Neural-network predictions (not first-principles results):

| Compound | Symmetry | Functional | Formation energy [eV/atom] |
|---|---|---|---|
| Cs₃I₆InO₂₄Te₃ | P1̄ | ML-r²SCAN | -0.92 |